Machine-learning estimates, not calculations

W on the Zr sublattice next to Ti substituting for Hf in Hf0.5Zr0.5O2 in hafnia's polar orthorhombic form, with Hf and Zr in alternate (001) planes was studied in ML-estimated HSE06 (remark: shallow levels aren't counted), where its transition level above valence band (+3/+2) equals 0.31 eV.

Within ML-estimated HSE06, the Ca_Sn-Ta_Sn complex in tetragonal rutile SnO2 (remark: shallow levels aren't counted) is found to have an energy of the +1/0 transition above the valence band top of 0.46 eV.